A fitted model's guesses for possibly hypothetical materials (not calculations):

tetragonal CuAl₂(110)/cubic GaN(110) interface
functional: ML-r2SCAN+rVV10 with HSE06 band edges
remark: this method failed a lab check
E_c − E_F at the interface: 0.78 eV

Pm-3m HfIr3(111) on R-3m AgInO2(01-12)
functional: ML-r2SCAN+rVV10 with HSE06 band edges
remark: this method failed a lab check
E_c − E_F at the interface: -0.07 eV

tetragonal Cr₅B₃(001)/spinel MgSc₂S₄(100) interface
functional: ML-r2SCAN+rVV10 with HSE06 band edges
remark: this method failed a lab check
E_c − E_F at the interface: 0.40 eV

Pnnm NiSb2(110) on P21/m HfS3(001)
functional: ML-r2SCAN+rVV10 with HSE06 band edges
remark: this method failed a lab check
E_c − E_F at the interface: 0.32 eV